Surrogate-model predictions for known or invented materials:

formula  symmetry  case  functional  IP [eV]
Nb<sub>2</sub>Cs<sub>14</sub>Se<sub>11</sub>O<sub>41</sub>  Cm  (10-1) face  ML-r2SCAN+rVV10  5.32
lutetium scandium oxide (LuSc<sub>3</sub>O<sub>6</sub>)  R-3m  (10-110) face  ML-r2SCAN+rVV10  6.06
HfFr<sub>2</sub>Ge<sub>3</sub>O<sub>9</sub>  P6<sub>3</sub>/m  (11-20) face  ML-r2SCAN meta-GGA  6.25
Bi2WO6  Aea2  (131) surface  ML-r2SCAN meta-GGA  6.76
calcium titanium oxide (CaTiO<sub>3</sub>)  R3c  (11-20) face  ML-r2SCAN meta-GGA  6.72
Al2Ge2S7  Pm  (010) surface  ML-r2SCAN meta-GGA  6.55
InKSi<sub>3</sub>Se<sub>8</sub>  P-1  (-111) face  ML-r2SCAN meta-GGA  5.60
potassium copper hafnium telluride (K<sub>2</sub>Cu<sub>2</sub>HfTe<sub>4</sub>)  C222  (101) face  ML-r2SCAN meta-GGA  4.37
Ca<sub>2</sub>O<sub>4</sub>H<sub>2</sub>  C2/m  (001) face  ML-r2SCAN meta-GGA  4.20
ordered Cd<sub>0.25</sub>Zn<sub>0.75</sub>BeSe<sub>2</sub>  I-4  (110) face  ML-r2SCAN meta-GGA  6.16
magnesium palladium oxide (Mg<sub>6</sub>PdO<sub>8</sub>)  Fm-3m  (100) face  ML-r2SCAN+rVV10  5.47
cesium tin antimonide (Cs<sub>2</sub>SnSb<sub>2</sub>)  Ibam  (110) face  ML-r2SCAN+rVV10  2.44